Surrogate-model predictions

* m-HfO2, complex of tin in place of one hafnium atom and an extra, interstitial hydrogen atom: ML-estimated HSE06 energy released by the reaction Sn_Hf(-2) + H_i(-1) → Sn_Hf–H_i(-3) -0.14 eV
* rutile GeO2, nearest-neighbor pair of silicon in place of one germanium atom and aluminum substituting for germanium: estimated HSE06 binding energy associated with Al_Ge(-1) + Si_Ge(0) → Al_Ge–Si_Ge(-1) 0 eV
* 4H-SiC, nearest-neighbour pair of the C-on-Si substitution and the Cl_Si substitutional defect: surrogate HSE06 complex binding energy for total charge 0 0.83 eV
* monoclinic ZrO2, N on interstitial sites with charge -1: ML-estimated r2SCAN kinetic barrier to long-range diffusion 1.96 eV
* wurtzite AlN, As at a site normally held by N next to C on the Al sublattice: ML-estimated HSE06 binding energy of the pair in charge state -3 2.45 eV
* tungstenite (WS2) (space group P63/mmc), interstitial Ni and a single H interstitial on neighbouring sites: ML-predicted HSE06 binding energy (positive if they attract) (H_i(0) + Ni_i(0) → H_i–Ni_i(0)) 0.65 eV
* alpha-Al2O3 (space group R-3c), Be at an interstitial site adjacent to the C_i defect: ML-estimated HSE06 charge-neutral pair binding energy 5.12 eV
* diamond, S in place of one C atom paired with a Cu atom at an interstitial site: ML-predicted HSE06 neutral-state association energy 2.43 eV
* bixbyite In2O3, La_In-O_i pair: surrogate HSE06 (remark: shallow levels aren't counted) ε(+2/+1) above the valence band maximum 0.67 eV
* wurtzite GaN, complex of the Y_Ga substitutional defect and the Sb_Ga substitutional defect at nearest-neighbour separation: ML-HSE06 pair binding energy (Sb_Ga(+2) + Y_Ga(0) + e⁻ → Sb_Ga–Y_Ga(+1)) 0.03 eV
* ZnTe, Mn interstitial carrying total charge +1, zinc-blende: ML-estimated HSE06 activation energy for migration 0.47 eV
* Si (space group Fd-3m), Ru_Si–V_Si pair, q = -1, diamond-cubic: ML-predicted r2SCAN migration barrier 1.42 eV